Estimates for ideal, clean interfaces

estimated r2SCAN+rVV10 predicts that the tetragonal AlInAs2 (100) [zincblende (110)]/tetragonal NdOBr (001) interface has a work of interfacial separation of 0.27 J m-2.

estimated r2SCAN+rVV10 gives the hexagonal Ru2B3 (10-12)/tetragonal YSi2 (001) interface a work of interfacial separation of 3.81 J m-2.

estimated r2SCAN+rVV10 gives the tetragonal YB4 (001)/orthorhombic PtO2 (110) interface (remark: this method failed a lab check: work of separation) a work of interfacial separation of 5.5 J m-2.

estimated r2SCAN+rVV10 predicts that the orthorhombic HfSi2 (010)/rhombohedral RbTmO2 (10-14) interface (remark: this method failed a lab check: work of separation) has a work of interfacial separation of 1.31 J m-2.